Neural-network predictions for materials that may not exist:

largely disordered CdHf on an a-HfO2 substrate, with 4.5 interfacial O atoms per nm² was studied in ML-r2SCAN meta-GGA (remark: a learned potential made the glass), where its W_sep (unrelaxed) equals 3.7 J/m^2.
Within ML-r2SCAN meta-GGA, crystalline Zr3Lu on an a-ZrO2 substrate (remark: a learned potential made the glass) is found to have a W_sep (unrelaxed) of 4.6 J/m^2.
crystalline W3LaC4 on an a-ZrO2 substrate, with 2 interfacial O atoms per nm² was studied in ML-r2SCAN meta-GGA (remark: a learned potential made the glass), where its W_sep (unrelaxed) equals 3.2 J/m^2.
Within ML-r2SCAN meta-GGA, CaPt on an a-HfSiO4 substrate (remark: a learned potential made the glass) is found to have a W_sep (unrelaxed) of 1.8 J/m^2.
Within ML-r2SCAN meta-GGA, largely disordered Cr3Zr on an a-ZrO2 substrate (remark: a learned potential made the glass) is found to have a W_sep (unrelaxed) of 4.2 J/m^2.
Within ML-r2SCAN meta-GGA, crystalline Tc3Al on an a-Al2O3 substrate (remark: a learned potential made the glass) is found to have a W_sep (unrelaxed) of 1.8 J/m^2.
largely disordered Sb3V on an a-ZrO2 substrate was studied in ML-r2SCAN meta-GGA (remark: a learned potential made the glass), where its W_sep (unrelaxed) equals 0.7 J/m^2.
PbTa on an a-ZrO2 substrate was studied in ML-r2SCAN meta-GGA (remark: a learned potential made the glass), where its W_sep (unrelaxed) equals 0.4 J/m^2.
largely disordered LuZr on an a-Al2O3 substrate, with 4.5 interfacial O atoms per nm² was studied in ML-r2SCAN meta-GGA (remark: a learned potential made the glass), where its W_sep (unrelaxed) equals 3.8 J/m^2.
largely disordered MnSc on an a-SiO2 substrate was studied in ML-r2SCAN meta-GGA (remark: a learned potential made the glass), where its W_sep (unrelaxed) equals 3.7 J/m^2.
Within ML-r2SCAN meta-GGA, Pd3Ti on an a-Al2O3 substrate (remark: a learned potential made the glass) is found to have a W_sep (unrelaxed) of 1.5 J/m^2.
Within ML-r2SCAN meta-GGA, largely disordered Ru3Pb on an a-ZrO2 substrate (remark: a learned potential made the glass) is found to have a W_sep (unrelaxed) of 1.0 J/m^2.
Within ML-r2SCAN meta-GGA, largely disordered Zr3Pt on an a-Al2O3 substrate, with 2 interfacial O atoms per nm² (remark: a learned potential made the glass) is found to have a W_sep (unrelaxed) of 3.6 J/m^2.
Within ML-r2SCAN meta-GGA, AuBa on an a-HfSiO4 substrate (remark: a learned potential made the glass) is found to have a W_sep (unrelaxed) of 1.8 J/m^2.
Within ML-r2SCAN meta-GGA, crystalline NbTaRu2 on an a-HfSiO4 substrate, with 4.5 interfacial O atoms per nm² (remark: a learned potential made the glass) is found to have a W_sep (unrelaxed) of 1.9 J/m^2.
largely disordered LaW on an a-HfO2 substrate was studied in ML-r2SCAN meta-GGA (remark: a learned potential made the glass), where its W_sep (unrelaxed) equals 3.5 J/m^2.